V0.94Nb0.06O1.01 has an ML-estimated high-frequency dielectric constant that is 9.8.